# Values estimated by a neural network for real and hypothetical materials (not calculations)

| crystal | space group | case | method | remark | (0/1+) defect level above the top of the valence band [eV] |
|---|---|---|---|---|---|
| Zn4P6N12S | #217 | Al(Zn) | ML-HSE06 hybrid DFT | further charges may be stable | 5.11 |
| SrZnF4 | #88 | Li(Sr) | ML-DD-RSH-CAM | further charges may be stable | 2.34 |
| MgCN2 | #166 | S(N) | ML-HSE06 hybrid DFT | further charges may be stable | 2.83 |
| Mg2SnSiN4 | Pmn21 | N vacancy | ML-HSE06 hybrid DFT | further charges may be stable | 2.83 |
| Cs6K3AlSb4 | #194 | V(Sb) | ML-r2SCAN+rVV10 with HSE06 band edges | further charges may be stable | 1.30 |
| Bi2Se2S | Pnma | interstitial S | ML-HSE06 hybrid DFT | further charges may be stable | 0.63 |
| GdAlO3 | #206 | V(Al) | ML-r2SCAN+rVV10 with HSE06 band edges | further charges may be stable | 1.08 |
| C6H24N4O8 | #2 | N(H) | ML-r2SCAN with HSE06 band edges | further charges may be stable | 1.22 |
| Zn4V2O9 | #4 | Fe(Zn) | ML-r2SCAN with HSE06 band edges | further charges may be stable | 2.56 |
| Y3Sc3Ga3FeO15 | #2 | Fe(i) | ML-r2SCAN with HSE06 band edges | further charges may be stable | 3.44 |
| Ge5Si11 | #1 | Sb(Ge) | ML-HSE06 hybrid DFT | further charges may be stable | 1.05 |
| MgGa2GeN4 | #121 | Cr(Ga) | ML-DD-RSH-CAM | further charges may be stable | 2.05 |
| In2O3 | #12 | Ge(In) | ML-r2SCAN with HSE06 band edges | further charges may be stable | 2.59 |
| BeMoO4 | #13 | F(O) | ML-HSE06 hybrid DFT | further charges may be stable | 2.88 |
| CdPtO3 | #15 | O(i) | ML-HSE06 hybrid DFT | further charges may be stable | 0.36 |
| SrMgO2 | #141 | Cl(O) | ML-HSE06 hybrid DFT | further charges may be stable | 4.82 |
| Nb2Pd3Se8 | #55 | Mo(Nb) | ML-HSE06 hybrid DFT | further charges may be stable | 0.74 |
| Li6Y(BO3)3 | P21/c | O vacancy | ML-DD-RSH-CAM | further charges may be stable | 5.24 |
| MgTi2O2(PO4)2 | #14 | Al(Ti) | ML-HSE06 hybrid DFT | further charges may be stable | 1.06 |
| CaGeAs2 | #122 | Ge(Ca) | ML-DD-RSH-CAM | further charges may be stable | 0.09 |
| MgGeO3 | #148 | Nd(Mg) | ML-HSE06 hybrid DFT | further charges may be stable; 4f levels left out | 5.75 |
| MgCd2Te2S | Cmc21 | F on Te's site | ML-HSE06 hybrid DFT | further charges may be stable | 1.75 |
| PdTe2O5 | #15 | Cl(O) | ML-DD-RSH-CAM | further charges may be stable | 2.70 |
| Ca2LaSbO6 | R3 | O vacancy | ML-HSE06 hybrid DFT | further charges may be stable | 2.79 |